Crystal	Space group	Case	Theory	Ionization energy [eV]
Ca4P2S	I4/mmm	(107) surface, from the bulk band edges	ML-r2SCAN+rVV10	3.12
Cl6 Ir1 Sc1	No. 5	(151) surface, from the bulk band edges	ML-r2SCAN+rVV10	7.14
In3BeAlS7	P63	(10-10) surface, from the bulk band edges	ML-HSE06	6.87
EuAl2Te4	P4/nbm	(110) surface, from the bulk band edges	ML-r2SCAN	3.63
VO	Pmmn	(021) surface, from the bulk band edges	ML-r2SCAN+U	2.37
Ni1 O3 Sn1	No. 148	(10-14) surface, from the bulk band edges	ML-r2SCAN	7.30
O6 Pa1 Sc1 Sn1	No. 102	(110) surface, from the bulk band edges	ML-r2SCAN	7.49
Ca2PaP3	C2/m	(20-1) surface, from the bulk band edges	ML-HSE06	4.20
Gd2 O7 Zr2	No. 12	(111) surface, from the bulk band edges	ML-HSE06	6.97
SrCaMo2O8	P-1	(001) surface, from the bulk band edges	ML-r2SCAN	7.82
In1 La3 S6	No. 36	(010) surface, from the bulk band edges	ML-r2SCAN+rVV10	6.67
Ca2FeAsO6	Fm-3m	(111) surface, from the bulk band edges	ML-r2SCAN+U	5.02
Cu2 Hf1 K2 S4	No. 12	(11-3) surface, from the bulk band edges	ML-HSE06	4.28
Sr2Ir2O2S3	C2/m	(010) surface, from the bulk band edges	ML-r2SCAN	4.17
pyrite-type ZnS2	-	(100) surface, from the bulk band edges	ML-r2SCAN+rVV10	5.30
O4 V1 Y1	No. 141	(213) surface, from the bulk band edges	ML-HSE06	8.60